Properties predicted by machine learning for real and hypothetical materials (not first-principles results)

compound & space group & case & theory & remark & result \\
\hline
Au & Fm-3m & dilute P solute & ML-r²SCAN & - & solution energy E$_{sol}$ (elemental solute reference) 1.44 eV \\
monolayer BiOCl on Ti3C2Cl2 & - & - & ML-r²SCAN+rVV10 with HSE06 band edges & this method failed a lab check & Schottky barrier height for electrons -0.02 eV \\
As & I4$_1$/amd, no. 141 & isolated Se solute atom & ML-r²SCAN & - & solution energy E$_{sol}$ (elemental solute reference) -0.09 eV \\
P4$_2$/mnm ZnF$_2$ (110) on an I$\bar{4}$2d CuGaSe$_2$ (110) substrate & - & - & ML-r²SCAN+rVV10 with HSE06 band edges & - & ΔE$_v$ (ZnF$_2$ relative to CuGaSe$_2$) -4.38 eV \\